Estimated by a model fitted to DFT

| Crystal | Space group | System | Method | Remark | Result |
|---|---|---|---|---|---|
| low quartz (SiO2) | - | nearest-neighbour pair of an interstitial K atom and Ga substituting for O | estimated HSE06 | - | binding energy (Fermi level at the valence band's top) -1.24 eV |
| C | Fd-3m | interstitial Na next to an O interstitial | ML-predicted HSE06 | - | complex binding energy, Na_i(+1) + O_i(0) → Na_i–O_i(+1) 0.97 eV |
| alpha-tin monoxide | - | substitutional W impurity at the Sn site paired with interstitial vanadium | surrogate HSE06 hybrid DFT | shallow levels aren't counted | transition level above valence band (+2/+1) 0.37 eV |
| rhombohedral LaAlO3 | - | nearest-neighbor pair of Ga on the Al site and substitutional B on the La sublattice | surrogate HSE06 | - | binding energy (positive if they attract) (between neutral defects) 0.12 eV |
| HfZrO4 | Pc | In_Zr-Li_Zr pair, an ordered alloy | ML-HSE06 | - | binding energy (positive if they attract) (In_Zr(-1) + Li_Zr(-1) → In_Zr–Li_Zr(-2)) 0.32 eV |
| rock-salt MgO | - | In_Mg-Cr_i complex | ML-predicted HSE06 | - | fixed-charge binding energy (q = 0) 0.63 eV |
| ZnS | - | +4 state of Sn atom at an interstitial site, zinc-blende | ML-predicted HSE06 | - | migration energy 1.78 eV |
| α-Al2O3 | - | complex of a Cl atom occupying an O site and Sn in place of one Al atom | ML-HSE06 | shallow levels aren't counted | ε(+2/0) above the valence band maximum 5.12 eV |
| ferroelectric orthorhombic HfO2 | - | S on O's site next to Sn on Hf's site | ML-HSE06 | - | complex binding energy with E_F at mid-gap 0.65 eV |
| bulk 2H-WS2 | - | complex of the Ni interstitial and the Mg-on-W substitution at nearest-neighbour separation | surrogate HSE06 | - | pair binding energy for a Fermi level at mid-gap 1.32 eV |
| bixbyite In2O3 | - | Be in place of one In atom paired with substitutional Ti on the In sublattice | ML-predicted HSE06 | - | binding energy (attraction positive) for Be_In(+1) + Ti_In(+1) → Be_In–Ti_In(+2) -0.02 eV |
| rhombohedral LiTaO3 | - | Cd atom at an interstitial site [+2] | surrogate r2SCAN | - | activation energy for migration 1.71 eV |
| 4H-SiC | - | nearest-neighbour configuration of S substituting for C and Se at a site normally held by C | surrogate HSE06 | shallow levels aren't counted | depth of the +2/+1 level below the CBM 0.69 eV |
| hexagonal La2O3 | P-3m1 | complex of one C atom in place of a host La atom and N on the O sublattice at nearest-neighbour separation | ML-predicted HSE06 | - | binding energy, neutral complex from neutral partners 3.61 eV |
| monoclinic ZrO2 | P21/c | V_O-V_O pair | estimated HSE06 | - | binding energy (positive if they attract) (v_O(+1) + v_O(+2) → v_O–v_O(+3)) -0.24 eV |
| wurtzite ZnO | - | Ga substituting for Zn in the first coordination shell of Ni occupying one Zn site | estimated HSE06 | - | stabilization energy of the pair in Ga_Zn(+1) + Ni_Zn(0) → Ga_Zn–Ni_Zn(+1) -0.06 eV |